Estimated by a model fitted to DFT

Within ML-predicted r2SCAN+rVV10, Ni3C(10-14)/Fe(110) is found to have a work of separation of 4.52 J/m². Zr(0001) on Ta2C(0001) (anti-CdI2 structure) was studied in ML-predicted r2SCAN+rVV10 (remark: this method has passed no lab check, and failed one on pairs that react), where its work of separation equals 4.59 J/m². Within ML-predicted r2SCAN+rVV10, IrGe(011)/Zn(0001) is found to have a work of separation of 1.92 J/m². Ti3Al(10-10)/NbIr(101) was studied in ML-predicted r2SCAN+rVV10, where its work of separation equals 4.95 J/m². Zr2InN(10-10)/Th(111) was studied in ML-predicted r2SCAN+rVV10, where its work of separation equals 1.71 J/m². Mo2GaC(10-10)/Xe(110) was studied in ML-predicted r2SCAN+rVV10 (remark: this method failed a lab check: work of separation), where its work of separation equals 0.18 J/m². Within ML-predicted r2SCAN+rVV10, KYS2(0001)/Ge(100) is found to have a work of separation of 0.3 J/m². Ce(001) in contact with TiSi2(010) (C54 structure) was studied in ML-predicted r2SCAN+rVV10 (remark: this method has passed no lab check, and failed one on pairs that react), where its work of separation equals 2.82 J/m². Within ML-predicted r2SCAN+rVV10, I4/m Ti4O5(001) on F-43m YNiSb(110) (remark: this method failed a lab check: work of separation) is found to have a work of separation of 1.95 J/m². Pd(100)/Mo2GaC(0001) was studied in ML-predicted r2SCAN+rVV10, where its work of separation equals 5.26 J/m². LaNi2(111)/ZrMo2(111) was studied in ML-predicted r2SCAN+rVV10, where its work of separation equals 4.16 J/m². SrY2O4(001)/ScAlN2(110) [wurtzite (10-10)] was studied in ML-predicted r2SCAN+rVV10, where its work of separation equals 1.87 J/m². Within ML-predicted r2SCAN+rVV10, Nd2O3(0001)/MgSiAs2(110) is found to have a work of separation of 1.01 J/m². Pbcn FeAl3Si2(001) on Pm-3m ZrIr3(100) was studied in ML-predicted r2SCAN+rVV10, where its work of separation equals 5.82 J/m². Within ML-predicted r2SCAN+rVV10, Ag(110)/HfSi(001) is found to have a work of separation of 2.29 J/m². Ti2O(10-10)/cubic GaN(110) was studied in ML-predicted r2SCAN+rVV10 (remark: this method failed a lab check: work of separation), where its work of separation equals 3.54 J/m².